Machine-learning estimates for real and hypothetical materials (not simulated directly).

Within ML-r2SCAN+U, HgCrZnF5 (space group P2/c, no. 13) (remark: without LO-TO splitting) is found to have a highest Γ-point phonon frequency of 562 cm⁻¹.